At the ML-r2SCAN+U shifted to the HSE06 gap level, SrCoGe2O6 [C2/c] shows an energy at which direct absorption first reaches 1 per micrometre of 4.26 eV.

According to ML-r2SCAN+rVV10 with HSE06 band edges, Fm-3m Cu(110) on Fm-3m CaS(100) (remark: this method failed a lab check) has a p-type SBH of 2.59 eV.